Estimated by a model fitted to DFT

P63/mmc Zr(0001) on P4/mmm TiAl(101)
functional: estimated r2SCAN+rVV10
work per unit area to separate the interface into two free surfaces: 3.62 J m-2